A fitted model's guesses for possibly hypothetical materials (not simulated directly):

Compound	Symmetry	Theory	Remark	Result
CoSi₂(110) contact to 1L-GaS	-	ML-r2SCAN+rVV10 with HSE06 band edges	this method failed a lab check	Schottky barrier to the conduction band 0.76 eV
La3PrMg4Sn4Bi3As	P2/m	ML-r2SCAN+D4	4f levels left out	estimated electronic band gap 0.00 eV